Estimated by a model fitted to DFT

Calculations on CuPd(110) on LiCl(001) (rock salt structure) with ML-r2SCAN+rVV10 (remark: this method failed a lab check: a work of adhesion's change between two substrates) yield a reversible work per unit area to separate the interface into two free surfaces of 0.55 J m-2. Calculations on a bcc W (110)/LaCuO2 (01-12) stack with ML-r2SCAN+rVV10 (remark: this method failed a lab check: work of separation) yield a work per unit area to separate the interface into two free surfaces of 1.87 J m-2. With ML-r2SCAN+rVV10, we obtain for a HfRu (100)/Ta3B2 (100) stack a work per unit area to separate the interface into two free surfaces of 6.32 J m-2. With ML-r2SCAN+rVV10, we obtain for a TaIr3 (100)/CaZrO3 (010) stack (remark: this method failed a lab check: work of separation) a work per unit area to separate the interface into two free surfaces of 3.08 J m-2. Calculations on a NbO (100)/LaSn3 (100) stack with ML-r2SCAN+rVV10 yield a work per unit area to separate the interface into two free surfaces of 2.69 J m-2. Calculations on P63mc BeO(0001)A on R-3 Te4O9(0001) with ML-r2SCAN+rVV10 yield a work per unit area to separate the interface into two free surfaces of 0.75 J m-2. With ML-r2SCAN+rVV10, we obtain for a ThO2 (111)/PtS (110) stack a work per unit area to separate the interface into two free surfaces of 0.75 J m-2. Calculations on a PtAl (100)/HfB2 (10-11) stack with ML-r2SCAN+rVV10 yield a work per unit area to separate the interface into two free surfaces of 3.02 J m-2. With ML-r2SCAN+rVV10, we obtain for a Ti3Al (20-21)/Co2FeAl (110) stack a work per unit area to separate the interface into two free surfaces of 4.61 J m-2. With ML-r2SCAN+rVV10, we obtain for P63/mmc Hf(10-11) on P63mc ZnO(0001)A (remark: this method failed a lab check: work of separation) a work per unit area to separate the interface into two free surfaces of 3.87 J m-2. With ML-r2SCAN+rVV10, we obtain for P-31c Ti6O(0001) on Im-3m V(110) a work per unit area to separate the interface into two free surfaces of 4.98 J m-2. Calculations on Sr(001) on Ta2B(101) (CuAl2 structure) with ML-r2SCAN+rVV10 (remark: this method has passed no lab check, and failed one on pairs that react) yield a reversible work per unit area to separate the interface into two free surfaces of 1.87 J m-2.